Surrogate-model predictions

formula	theory	remark	interfacial work of separation [J/m^2]
film of orthorhombic YScO3 (100) on orthorhombic GdScO3 (100)	ML-predicted r2SCAN+rVV10	-	3.26
Fm-3m Cu(111) on Pna21 MgGeN2(100)	ML-predicted r2SCAN+rVV10	this method failed a lab check: work of separation	1.99
C2/m AlNbO4(001) on P63/mmc WS2(0001)	ML-predicted r2SCAN+rVV10	-	0.34
film of cubic BaSnO3 (110) on SiO2 (100) (P41212)	ML-predicted r2SCAN+rVV10	-	2.85